Machine-learning estimates, not calculations

Calculations on a complex of a strontium-on-boron substitution and a vacant nitrogen site in c-BN with estimated HSE yield an E_bind (isolated defects minus complex) for (Sr_{B}–Va_{N})^0 formed from Sr_{B}^-1 + Va_{N}^+1 of 4.17 eV. Calculations on a complex of a niobium-on-titanium substitution and a silicon-on-titanium substitution in anatase TiO2 [No. 141] with ML-HSE yield an E_bind (isolated defects minus complex) for Fermi level at the conduction band minimum of 0.06 eV. Calculations on a complex of a tantalum-on-hafnium substitution and a tungsten-on-hafnium substitution in m-HfO2 with ML-HSE yield an E_bind (isolated defects minus complex) for (Ta_{Hf}–W_{Hf})^-1 formed from Ta_{Hf}^0 + W_{Hf}^-1 of 0.17 eV. With estimated HSE, we obtain for P on C's site next to interstitial vanadium (V, which isn't a vacancy) in 4H-SiC [P63mc] an E_bind (isolated defects minus complex) for neutral pair from neutral constituents of 0.92 eV. Calculations on a complex of an yttrium-on-gallium substitution and an yttrium-on-gallium substitution in wurtzite GaN with ML-estimated HSE yield an E_bind (isolated defects minus complex) for neutral pair from neutral constituents of -0.11 eV. Calculations on a complex of a magnesium-on-germanium substitution and a nitrogen-on-oxygen substitution in α-quartz GeO2 with ML-HSE yield an E_bind (isolated defects minus complex) for Fermi level in the middle of the gap of 1.72 eV. Calculations on Ge on In's site next to interstitial In in zinc-blende InP [F-43m] with ML-estimated HSE yield an E_bind (isolated defects minus complex) for (Ge_{In}–In_{i})^+2 formed from Ge_{In}^+1 + In_{i}^+1 of 0.07 eV. Calculations on B on Mo's site next to C on S's site in 2H-MoS2 [P63/mmc] with ML-predicted HSE yield an E_bind (isolated defects minus complex) for (B_{Mo}–C_{S})^+1 formed from B_{Mo}^0 + C_{S}^0 + h⁺ of 1.13 eV. With ML-predicted HSE, we obtain for Na on Ga's site next to a vacancy of O in β-Ga2O3 [C2/m] an E_bind (isolated defects minus complex) for neutral pair from neutral constituents of 5.47 eV. Calculations on a complex of an interstitial copper atom and an interstitial sodium atom in corundum (Al2O3) with ML-HSE yield an E_bind (isolated defects minus complex) for (Cu_{i}–Na_{i})^+3 formed from Cu_{i}^+2 + Na_{i}^+1 of -0.57 eV. With surrogate HSE, we obtain for a complex of a fluorine-on-arsenic substitution and an interstitial hydrogen atom in zinc-blende GaAs [No. 216] an E_bind (isolated defects minus complex) for (F_{As}–H_{i})^+1 formed from F_{As}^0 + H_{i}^+1 of 1.96 eV. With ML-predicted HSE, we obtain for Sn on Si's site next to interstitial H in β-Si3N4 [P63/m] an E_bind (isolated defects minus complex) for neutral pair from neutral constituents of 0.37 eV. With ML-estimated HSE, we obtain for a complex of an arsenic-on-nitrogen substitution and the nitrogen self-interstitial in 2H-AlN an E_bind (isolated defects minus complex) for neutral pair from neutral constituents of 0.61 eV. Calculations on a complex of a silicon-on-gallium substitution and a vacant gallium site in InGaZnO4 [No. 10] (ordered mixed crystal) with estimated HSE yield an E_bind (isolated defects minus complex) for (Si_{Ga}–Va_{Ga})^+1 formed from Si_{Ga}^+1 + Va_{Ga}^0 of 0.59 eV. Calculations on a complex of a beryllium-on-aluminum substitution and an interstitial hydrogen atom in rhombohedral LaAlO3 with surrogate HSE yield an E_bind (isolated defects minus complex) for (Be_{Al}–H_{i})^+2 formed from Be_{Al}^+1 + H_{i}^+1 of 0.51 eV. Calculations on a complex of a vacant indium site and an interstitial iron atom in bixbyite In2O3 [No. 206] with ML-HSE yield an E_bind (isolated defects minus complex) for (Va_{In}–Fe_{i})^+2 formed from Va_{In}^0 + Fe_{i}^+2 of 2.45 eV.